Estimates, from a fitted model

# ML-estimated stiffness coefficient C11 [GPa]; ML-estimated nanoindentation hardness [GPa]; ML-estimated bulk modulus [GPa]
Sr(HS)₂ | 38.5 1.21 20.8
ordered Cs₀.₅Rb₀.₅Cl | 36.9 0.165 17.1
Sc6RhCa2 | 70 1.85 46.5
sodium selenide NaSe₃ | 26.4 0.70 17.0
Cr0.2W0.8B3 | 610 29.1 276
iridium platinum telluride Ir₀.₉₇Pt₀.₀₃Te₂ | 173 2.65 89
cubic Mn₂.₄₃Fe₀.₄₇Ca₀.₁₂Al₁.₉₀₀₈Ga₀.₀₇₉₂Si₃O₁₂ (No. 230) | 308 14.1 177
ZrC₀.₇₉₉N₀.₁₄₁ | 461 26.0 220
CePCl₇O₁₃ | 36.9 1.78 16.7
Cu7Si | 195 5.7 143
Pd-Sn-Ho compound Pd₂Sn₂Ho | 141 3.19 104
Al-Co-W-Ta compound Al₀.₈Co₆.₃₂W₀.₇₉₂Ta₀.₀₈₈ | 277 5.3 209
BaCeErTeS₃ | 94 2.55 54
YRh₂B₂C | 286 10.2 210
gadolinium scandium carbide Gd₁.₉₅Sc₀.₀₅C₂.₉₄₆ | 209 8.7 125
Se₀.₉O₀.₁ | 19.4 0.96 14.7
Ti-Cu-Ag compound TiCu₁.₈₇Ag₀.₁ | 185 3.50 133
Ti-Ni compound Ti₀.₀₅Ni₀.₉₅ | 266 2.05 195
GdErSF₄ | 168 4.41 94
Rb₂SBr₆ | 21.8 0.87 15.7
LuLi₂B₂Si | 201 9.6 85
Si₀.₄₉Cr₀.₅₁ | 323 10.1 165
cubic iron oxide FeO₃ (No. 221) | 123 3.69 44.6
lanthanum germanide LaGe₃ | 107 2.19 67
zirconium vanadium carbide Zr₀.₂₅V₀.₇₅C₀.₈₂ | 453 17.5 227
Cs2MoBr6 | 17.6 0.98 12.2
AlTc | 343 4.62 196
cobalt sulfide Co₂S₃ | 179 6.7 104
YbInP2 | 130 5.4 79
Pd-Sn compound Pd₀.₉₉₇₇Sn₀.₀₀₂₃ | 227 0.57 191
iron cobalt oxide Fe₀.₇₁₂₅Co₀.₂₃₇₅O | 239 5.0 158
neodymium iron sulfide Nd₃Fe₃S₇ | 133 2.99 82